Surrogate-model predictions

formula	symmetry	case	theory	remark	result
beta-silicon nitride	P6_3/m, no. 176	complex formed by B at the Si position and Nb at the Si position (B_Si–Nb_Si)	estimated HSE06	shallow levels aren't counted	(0/-1) defect level below the bottom of the conduction band 2.07 eV
alpha-quartz germanium oxide	-	complex formed by As at the O position and the Ni interstitial (As_O–Ni_i)	ML-predicted HSE06	shallow levels aren't counted	(+2/+1) defect level below the bottom of the conduction band 3.97 eV
2H-tungsten disulphide	-	complex formed by Ca at the W position and a W-site vacancy (Ca_W–V_W)	ML-estimated HSE06	shallow levels aren't counted	(-1/-2) defect level below the bottom of the conduction band 0.76 eV
α-quartz silicon dioxide	P3_221, no. 154	complex formed by Ba at the Si position and Hf at the Si position (Ba_Si–Hf_Si)	ML-estimated HSE06	shallow levels aren't counted	(+1/0) defect level below the bottom of the conduction band 6.72 eV
cubic Y2O3	Ia-3	Sc on Y's site next to a vacancy of O	ML-estimated HSE06	shallow levels aren't counted	(+2/+1) defect level below the bottom of the conduction band 2.36 eV
zinc-blende gallium(III) phosphide	-	complex formed by Ti at the Ga position and Ti at the Ga position (Ti_Ga–Ti_Ga)	ML-predicted HSE06	shallow levels aren't counted	(+2/+1) defect level below the bottom of the conduction band 1.69 eV
monoclinic ZrO2	P21/c	I on O's site next to Ta on Zr's site	ML-estimated HSE06	shallow levels aren't counted	(0/-1) defect level below the bottom of the conduction band 0.49 eV
InGaZnO4	P2/m	Fe on Zn's site next to interstitial Cr, an ordered alloy	ML-predicted HSE06	shallow levels aren't counted	(+1/0) defect level below the bottom of the conduction band 0.19 eV
zinc-blende AlAs	F-43m	vacancy of Al next to interstitial O	ML-HSE06	shallow levels aren't counted	(-1/-2) defect level below the bottom of the conduction band 0.73 eV
diamond cubic Si	Fd-3m	vanadium (V, which isn't a vacancy) on Si's site next to interstitial Mn	estimated HSE06	shallow levels aren't counted	(+1/0) defect level below the bottom of the conduction band 0.32 eV
cubic Sc2O3	Ia-3	Ca on Sc's site next to Se on O's site	ML-predicted HSE06	shallow levels aren't counted	(+4/+3) defect level below the bottom of the conduction band 5.55 eV
rutile titania	-	complex formed by N at the O position and the N interstitial (N_O–N_i)	surrogate HSE06	shallow levels aren't counted	(+7/+6) defect level below the bottom of the conduction band 2.63 eV
hexagonal boron nitride	-	complex formed by Ag at the B position and Re at the B position (Ag_B–Re_B)	ML-predicted HSE06	shallow levels aren't counted	(+2/+1) defect level below the bottom of the conduction band 5.11 eV
beta-gallia	C2/m, no. 12	complex formed by the C interstitial and the N interstitial (C_i–N_i)	ML-estimated HSE06	shallow levels aren't counted	(+1/0) defect level below the bottom of the conduction band 0.83 eV
alpha-aluminium oxide	R-3c, no. 167	complex formed by Cu at the Al position and Fe at the Al position (Cu_Al–Fe_Al)	ML-predicted HSE06	shallow levels aren't counted	(-1/-2) defect level below the bottom of the conduction band 4.1 eV